Estimated by a model fitted to DFT

According to ML-r²SCAN+rVV10, hexagonal Be(10-11)/hexagonal Ru(10-11) has a work of separation of 5 J/m2.
At the ML-r²SCAN+rVV10 level, P63/mmc PtSn(10-11) on I41/amd Sn(110) shows a work of separation of 2.2 J/m2.
According to ML-r²SCAN+rVV10, hexagonal MoSe2(0001)/tetragonal Ba2TiSi2O8(100) has a work of separation of 0.3 J/m2.
According to ML-r²SCAN+rVV10, orthorhombic RuB2(110)/rhombohedral RbTbSe2(0001) (remark: this method failed a lab check: work of separation) has a work of separation of 0.5 J/m2.
At the ML-r²SCAN+rVV10 level, Fm-3m Pb(110) on I4/mmm Pr2O2Te(101) (remark: this method failed a lab check: work of separation) shows a work of separation of 0.5 J/m2.
According to ML-r²SCAN+rVV10, TiAl-ended Ti3AlC(111) with a Cr(110) overlayer (remark: this method has passed no lab check, and failed one on pairs that react) has a work of separation of 4.4 J/m2.
According to ML-r²SCAN+rVV10, P63/mmc Be(0001) on R-3m B6As(10-11) (remark: this method failed a lab check: work of separation) has a work of separation of 2.1 J/m2.
According to ML-r²SCAN+rVV10, V-ended VB2(0001) with a Ni(111) overlayer (remark: this method has passed no lab check, and failed one on pairs that react) has a work of separation of 5.5 J/m2.